Surrogate-model predictions

polar orthorhombic HfO2, interstitial N atoms, q = +1 by ML-predicted HSE06 -> migration barrier 1.46 eV
bixbyite In2O3 (Ia-3), complex of W on the In sublattice and Y occupying one In site at nearest-neighbour separation by estimated HSE06 -> binding energy (positive if they attract) (W_In(+3) + Y_In(0) → W_In–Y_In(+3)) 0.1 eV
4H-SiC, Br_C-Co_i complex by ML-estimated HSE06 -> binding energy (attraction positive) for Br_C(-1) + Co_i(0) → Br_C–Co_i(-1) 0.98 eV
wurtzite GaN, one F atom in place of a host N atom immediately neighbouring Sn substituting for Ga by ML-predicted HSE06 (remark: shallow levels aren't counted) -> transition level above valence band (+3/+1) 1.44 eV
zinc-blende AlAs, one Na atom in place of a host Al atom directly beside the Zn-on-Al substitution by estimated HSE06 (remark: shallow levels aren't counted) -> 0/-1 level, VBM-referenced 0.14 eV
diamond-cubic Ge (Fd3̄m, no. 227), O interstitial defect neighboring a vanadium interstitial defect by estimated HSE -> binding energy of the complex for Oᵢ× + vanadiumᵢ•• ⇌ (Oᵢ-vanadiumᵢ)•• (energy released on pairing) 0.51 eV
Hf0.5Zr0.5O2 in hafnia's polar orthorhombic form, with Hf and Zr in alternate (001) planes, nearest-neighbor pair of a Si_Zr substitution and Li at a Hf site by estimated HSE06 -> pair binding energy (Li_Hf(-1) + Si_Zr(0) → Li_Hf–Si_Zr(-1)) 1.08 eV
θ-Al2O3, vacancy of Al next to a vacancy of Al by ML-predicted HSE06 -> binding energy (positive if they attract) (Fermi level at mid-gap) -2.27 eV
silicon, +3 state of diffusing Re interstitials by ML-predicted HSE06 -> migration enthalpy 1.57 eV
zinc-blende GaSb, B on Ga's site next to interstitial C by ML-predicted HSE06 -> reaction energy gain for B_Ga(0) + C_i(+2) → B_Ga–C_i(+2) 0.68 eV
zinc-blende InP, Ge on the In sublattice and substitutional Na on the In site on neighbouring sites by estimated HSE06 -> binding energy (positive if they attract) (between neutral defects) 1.7 eV
zinc-blende GaAs (F-43m), In-on-Ga substitution paired with the Li_Ga substitutional defect at nearest-neighbour distance by surrogate HSE06 (remark: shallow levels aren't counted) -> -1/-2 level relative to the VBM 0.33 eV